A fitted model's guesses for known or invented materials (not simulated directly)

We ran ML-r²SCAN on amorphous W57Zr22Ca13B8 oxide (remark: a learned potential made the glass) and found that its static dielectric constant is 11.

When Be2 N2 O2 Sr3 (space group R-3m) is calculated with ML-HSE06, the high-frequency dielectric constant is 3.8.

When ordered Li2SrHg0.75Zn0.25P2 (space group P-4) is calculated with ML-r²SCAN, the predicted Eg is 1.2 eV.

We ran ML-r²SCAN on Ge3 Ir4 La4 (space group C2/c) and found that its bulk modulus K is 110 GPa.

We ran ML-r2SCAN with HSE06 band edges on Ca5Au2 on GaN(000-1) (remark: this method failed a lab check) and found that its Schottky barrier Φn is 0.9 eV.

When the junction between Al0.5Ga0.5As0.125P0.875 and Zn0.125Cd0.4375Mg0.4375S on a (001) AlAs0.25P0.75 substrate is calculated with ML-HSE06 with spin–orbit coupling (remark: this method failed a lab check), the valence-band edge of Al0.5Ga0.5As0.125P0.875 above that of Zn0.125Cd0.4375Mg0.4375S is 1.2 eV.

When Pt (111)/anti-CdI2-type Ta2C (01−11) is calculated with ML-r2SCAN+rVV10 (remark: this method failed a lab check), the work of separation (WoS) is 4.8 J/m^2.

We ran ML-r²SCAN on Br1 Na1 S4 Zn4 (space group P213) and found that its predicted Eg is 2.8 eV.

We ran ML-r2SCAN+rVV10 with HSE06 band edges on a film of Sb (0001) [R-3m] on Ba2ZnAs2 (110) [Ibam], fit 2 (remark: this method failed a lab check) and found that its Schottky barrier Φn is 0.8 eV.

We ran ML-r2SCAN+rVV10 on Rh (001)/N-terminated TaN (10−12) (tungsten carbide type) (remark: this method failed a lab check) and found that its work of separation (WoS) is 3.1 J/m^2.

We ran ML-r2SCAN+rVV10 on a film of RuSb2 (110) [Pnnm] on Sm2O2Te (101) [I4/mmm] (remark: this method failed a lab check) and found that its work of interfacial separation is 0.6 J/m^2.

When a film of MgBr2 (0001) [P-3m1] on CuInS2 (110) [I-42d] is calculated with ML-r2SCAN+rVV10 (remark: this method failed a lab check), the work of interfacial separation is 0.2 J/m^2.